Estimates, from a fitted model

For each compound: ML-estimated band gap [electron-volts]; ML-estimated Young's modulus [GPa]; ML-estimated static dielectric constant ε_s; ML-estimated high-frequency dielectric constant; ML-estimated shear modulus [GPa]
Al0.05ZnCu2Si0.95S4 = 3.05, 90, 8.5, 6.0, 35
BaBi2S4 (barium bismuth sulfide) = 1.32, 45, 40.9, 9.2, 19
Na2CuV0.05Sb0.95S3 = 1.71, 32, 13.5, 5.8, 13
C0.15Pd0.85Pb0.94O2 = 1.76, 56, 26.6, 6.6, 22
Cs3Sb1.2Bi0.8Cl9 = 2.81, 20, 12.2, 3.67, 7.8
Br3MnMoNd3O8 = 2.08, 90, 14.7, 4.40, 33
monoclinic Cl11S3Te (P21/c, No. 14) = 2.83, 13, 6.2, 3.97, 4.8
Cd3Cl2Se2 = 2.58, 37, 11.0, 4.73, 13
NdTeBr0.8I0.2O3 = 3.46, 59, 12.4, 4.23, 23
RbGa3Se8O21 = 4.64, 56, 9.7, 3.45, 22
K2Al3CuSe6 (potassium aluminum copper selenide) = 2.58, 37, 8.4, 4.45, 14
KTlSe2 = 1.70, 31, 11.5, 6.5, 12
Ge0.8Sn0.2O2 = 4.28, 310, 14.1, 3.85, 120
Li2Mn3O12Se4 = 4.22, 58, 8.7, 3.28, 24
RbNd1.2Pr0.8Ag3Te5 = 1.11, 45, 15.8, 8.7, 18
Cr7Hg3S6Te8Tl2 = 0.40, 56, 18.9, 11.5, 22